{"compound": "melt-quenched amorphous Ta0.47La0.26Si0.17Ti0.1O2.105", "method": "ML-r2SCAN+rVV10", "remark": "a learned potential made the glass", "per-atom formation energy [eV/atom]": -3.27}
{"compound": "GaPt5CoSc", "space_group": "P4/mmm", "system": "(100) facet", "method": "ML-RPBE", "OH adsorption energy (RPBE) [eV]": -0.50}
{"compound": "monolayer Bi2Te3 on As(01-12)", "method": "ML-r2SCAN+rVV10 with HSE06 band edges", "remark": "this method failed a lab check", "n-type barrier height [eV]": -0.53}
{"compound": "Al0.625Ga0.375As0.375P0.625/AlSb0.0625As0.9375 heterostructure (substrate: GaAs(110))", "method": "ML-HSE06+SOC", "remark": "this method failed a lab check", "valence band offset ΔE_v (positive if lower in AlAs0.9375Sb0.0625) [eV]": -0.16}
{"compound": "Rh5Ge4", "space_group": "I4/m", "system": "(130) facet", "method": "ML-r²SCAN", "WF [eV]": 4.73}
{"compound": "interface between crystalline Be3Rh and a-HfSiO4, with 7 O/nm² at the interface", "method": "ML-r²SCAN", "remark": "a learned potential made the glass", "unrelaxed W_ad [J/m2]": 2.44}
{"compound": "TlSb6F12", "space_group": "P4/nmm", "method": "ML-r²SCAN", "bulk modulus B [GPa]": 17.6}
{"compound": "β-Ga2O3/β-Al1.5Ga0.5O3 on β-Al1.25Ga0.75O3(001)", "method": "an ML model of a dielectric-dependent hybrid+SOC", "remark": "this method failed a lab check", "valence band offset ΔE_v (positive if lower in β-Al1.5Ga0.5O3) [eV]": 0.29}